Estimates, from a fitted model

Table. ML-estimated volume per atom [Å³].
Sb₀.₉₅V₀.₀₅Cl₅ 30.8
Na₆W₆S₂O₂₅ 13.57
MnH₄C₆N₄O₂ 11.86
La₂GeB₂MoO₁₀ 12.13
SrZr₂(ON)₂ 13.35
SrSc3AgO6 12.77
Ho₂CuNiO₅ (No. 62) 12.01
AlCo₂B₂ 9.02
P21/c Na2RuTeS6 22.5
CsCdCO₃F 16.01
TeH₄O₄Br₂ 15.01
SbBO₄ 11.00
RbBiHf₄Se₄N₄ 20.2
LuMn2 16.83
InBiSb 29.4
ordered Al₀.₅Ga₀.₅Bi 31.6
CsLiSeH₄O₆ 13.37
RbOsI₆ (No. 148) 40.3
Pbam Gd2Ga6Co 18.15
Tb2GeSe 24.8
Sb3P8 21.8
La₃Tb₂N₆ 16.68
Tb2Al6Si4Rh 18.93
C₁₆H₈Cl₈MnS₄Se₈ 18.01
BaP₂H₁₂CI₂O₁₁ 12.74
MgAg1.96K0.04SiS4 21.4
HoCr₂B₆ 9.02
LaReH₅C₅S₂O₉ 13.83
Na₆MgSe₄ 25.2
Rb₂Se₃Te₂O₁₄ 16.04
GdCdS₂Cl 23.2
Sc₆AgS₂ 20.2